# A fitted model's guesses for known or invented materials (not first-principles results)

Np3Si6Pt2Rh4 (No. 139) by ML-r2SCAN meta-GGA => Fermi-level density of states 0.48 per eV per atom
KClO4 (No. 62) by ML-r2SCAN meta-GGA => width of the largest phonon bandgap 336 cm-1
La4CoOS6 (No. 186) by ML-r²SCAN shifted to the HSE06 gap => refractive index perpendicular to the c axis at 589 nm 2.5
MgAg6Sn2 (No. 123) by ML-r2SCAN meta-GGA => plasmonic figure of merit −ε′/ε″ at 633 nm 0.7
Sr3MnTa3N8 (No. 166) by ML-r2SCAN meta-GGA => best-axis ρλ 29 ×10⁻¹⁶ Ω m²
ZrRuGe3 (No. 194) by ML-r2SCAN meta-GGA => visible transmittance T_vis at a film thickness of 10 nm 19 %
RbSmTe2 (No. 166) by ML-HSE06 hybrid DFT (remark: 4f levels left out) => predicted direct gap Eg,dir with spin-orbit coupling included 2.5 eV
ordered Mg0.75Cd0.25Te (No. 186) by ML-r²SCAN and r²SCAN+rVV10 => highest infrared-active longitudinal optical mode frequency 289 cm-1
Ca2Cu4AsP3 (No. 115) by ML-r2SCAN meta-GGA => reflectivity at 450 nm 38 %
MgFeTa4O12 (No. 5) by ML-r²SCAN+U => paramagnetic Curie–Weiss temperature -3 K
Ni2MnS4 (C2/m) by ML-r2SCAN meta-GGA => atomisation energy per atom 4.0 eV/atom
CuMoSe2 (No. 12) by ML-r2SCAN meta-GGA => phonon free energy Fph(50 K) 30 meV per atom